Approximate values from a learned model for real and hypothetical materials (not first-principles results):

When SrInGe3 (No. 62) is calculated with ML-r²SCAN, the minimum plasma frequency is 1.8 eV.
We ran ML-r²SCAN+SOC on BaPuO5 (No. 44) and found that its spin-splitting energy ΔE (CB) is 16 meV.
We ran ML-r²SCAN on CoZrF6 (P21/m) and found that its predicted dE_g/d ln V is 0.5 eV.
When AgCuBeSiS4 (I-4) is calculated with ML-HSE06, the predicted SOC-corrected band gap is 3.2 eV.
We ran ML-r²SCAN+rVV10 shifted to the HSE06 gap on KSeBr3 (No. 11) and found that its predicted absorption edge offset above E_g is 0.11 eV.
We ran ML-r²SCAN+rVV10 and r²SCAN on Cd5InSiAgTe5S4 (I-4) and found that its highest shear-mode piezoelectric charge coefficient is 11 pC/N.
When Hf2CN2 (No. 139) is calculated with ML-r²SCAN, the R at λ = 633 nm is 40 %.
We ran ML-r²SCAN on ScAsSe3 (No. 33) and found that its refr. index is 3.2.
We ran ML-r²SCAN+rVV10 on FrNbCl6 (No. 15) and found that its energy separation to the next conduction band is 0.0 eV.
We ran ML-r²SCAN+rVV10 on Sr5MgMn2Zn2N10 (No. 2) and found that its maximum local moment m_max is 1.8 μ_B.
When Y2Rh3PdGe4 (No. 115) is calculated with ML-r²SCAN, the universal anisotropic index is 0.6.
We ran ML-r²SCAN+U on HgMoF6 (No. 5) and found that its density is 5.4 g/cm^3.